BaAt3 (P21/m), neutral Vac_At center, At-rich limit | ML-r²SCAN | defect formation energy 0.70 eV
Lu4Ag6Se3O14 (P31c) | ML-r2SCAN, quasi-harmonic to first order | r2SCAN-calculated average linear thermal expansivity at T = 300 K 7.1 10⁻⁶/K